Predictions of a model fitted to DFT for known or invented materials

ML-DFT-HSE06 predicts that a-Te0.73Ta0.27O1.526N0.406 (remark: a learned potential made the glass) has a predicted E_gap (incl. tail states) of 2.9 eV.
ML-r²SCAN+D3 predicts that a-Ge3Si39Se58 (remark: a learned potential made the glass) has a predicted band gap excluding tail states of 2.2 eV.
ML-DFT-HSE06 gives a-Si16As18Sb34Se32 (remark: a learned potential made the glass) a predicted band gap excluding tail states of 1.6 eV.
ML-DFT-r2SCAN gives amorphous Si70Ti22La8 oxynitride with 36% N (remark: a learned potential made the glass) a predicted E_gap (incl. tail states) of 2.0 eV.
ML-r²SCAN+D3 predicts that a-Si33Te11Se56 (remark: a learned potential made the glass) has a predicted band gap excluding tail states of 2.1 eV.
ML-r²SCAN+D3 predicts that a-Ge34Sb14Se52 (remark: a learned potential made the glass) has a predicted band gap excluding tail states of 1.4 eV.
ML-DFT-HSE06 predicts that a-Ge40Sb4Te56 (remark: a learned potential made the glass) has a predicted band gap excluding tail states of 1.2 eV.
ML-DFT-HSE06 predicts that a-Si0.6Sr0.4O1.029N0.381 (remark: a learned potential made the glass) has a predicted E_gap (incl. tail states) of 4.2 eV.
ML-DFT-r2SCAN predicts that amorphous 63.3TiO2·26.6Ta2O5·10.1SiO2 (remark: a learned potential made the glass) has a predicted E_gap (incl. tail states) of 3.1 eV.
ML-DFT-HSE06 gives a-Si33As11Te24Se32 (remark: a learned potential made the glass) a predicted band gap excluding tail states of 2.2 eV.
ML-DFT-HSE06 predicts that amorphous Ti63Si37 oxide (remark: a learned potential made the glass) has a predicted E_gap (incl. tail states) of 4.2 eV.
ML-DFT-r2SCAN gives amorphous Al72Mg21Si7 oxide (remark: a learned potential made the glass) a predicted E_gap (incl. tail states) of 4.0 eV.
ML-DFT-HSE06 predicts that amorphous 40.8Al2O3·25.8La2O3·23.3SiO2·10TiO2 (remark: a learned potential made the glass) has a predicted E_gap (incl. tail states) of 5.0 eV.
ML-r²SCAN+D3 predicts that amorphous As20Ga18Si7Se55 (remark: a learned potential made the glass) has a predicted band gap excluding tail states of 1.8 eV.
ML-DFT-HSE06 predicts that Ga50Ta13Ge37 metallic glass (remark: a learned potential made the glass) has a predicted band gap excluding tail states of 2.1 eV.
ML-DFT-HSE06 predicts that a-La0.53Si0.42Sc0.05O1.202N0.339 (remark: a learned potential made the glass) has a predicted E_gap (incl. tail states) of 4.3 eV.
ML-DFT-HSE06 gives a-Ga24Sb11Te65 (remark: a learned potential made the glass) a predicted band gap excluding tail states of 1.4 eV.
ML-DFT-r2SCAN gives amorphous Al43Si38U19 oxynitride with 29% N (remark: a learned potential made the glass) a predicted E_gap (incl. tail states) of 2.3 eV.
ML-DFT-HSE06 predicts that a-La0.54Si0.46O1.053N0.451 (remark: a learned potential made the glass) has a predicted E_gap (incl. tail states) of 4.1 eV.
ML-DFT-r2SCAN gives amorphous 89.5SiO2·6.6La2O3·3.9Y2O3 (remark: a learned potential made the glass) a predicted E_gap (incl. tail states) of 4.6 eV.
ML-DFT-r2SCAN gives amorphous 36La2O3·35Al2O3·29Ta2O5 (remark: a learned potential made the glass) a predicted E_gap (incl. tail states) of 4.1 eV.
ML-DFT-HSE06 gives amorphous As30Si12Se58 (remark: a learned potential made the glass) a predicted band gap excluding tail states of 2.4 eV.
ML-DFT-HSE06 predicts that amorphous Ga63La37 oxynitride with 40% N (remark: a learned potential made the glass) has a predicted E_gap (incl. tail states) of 3.3 eV.
ML-DFT-HSE06 gives a-Ge31S69 (remark: a learned potential made the glass) a predicted band gap excluding tail states of 3.1 eV.